Machine-learning estimates, not calculations

With estimated HSE06, we obtain for the first-neighbour pair formed by an interstitial N atom and one O atom in an interstitial position in wurtzite GaN (remark: shallow levels aren't counted) a transition level for +1/0 relative to the VBM of 2.13 eV.